{"compound": "Se₀.₃₉Te₀.₃₆Si₀.₁₃Ge₀.₁₂ glass", "method": "ML-r2SCAN+D3", "remark": "a learned potential made the glass", "estimated gap without tail states [eV]": 1.3}
{"compound": "Al", "space_group": "P6₃/mmc, no. 194", "system": "isolated Ge solute atom", "method": "ML-r2SCAN", "heat of solution from its element [eV]": 0.7}
{"compound": "Sr₄Bi₃BrO₁₂", "space_group": "P-1, no. 2", "method": "ML-r2SCAN", "bulk modulus [GPa]": 110}
{"compound": "RbSmO₂(0001) (R-3m)/Cu₂O(110) (Pn-3m) interface", "method": "ML-r2SCAN+rVV10", "remark": "this method failed a lab check", "work of separation [J/m²]": 0.6}